Estimates, from a fitted model

ML-estimated average volume per atom [Å³]
cerium palladium nitride (Ce4Pd5N2) 18.39
barium sodium iron oxide (Ba3NaFe7O14) 14.42
Tb8CrSe13Cl 23.5
lithium thallium sulfide (Li3TlS2) 18.90
Ca2B5FO9 10.36
RbEuV4Se12 25.0
Cs3MgPCO7 17.26
TePtO3 14.73
neodymium ruthenium antimonide (NdRuSb) 22.3
P2CS3NF11 15.84
Ca2Al5ClO9 13.05
Cs2Rb3P3O10 18.62
dysprosium tin oxide (Dy11Sn3O8) 18.48
Rb3NaP2O6F2 16.35
HBaP3O9 (Pnma) 13.10
KAl3H6Se2O14 9.86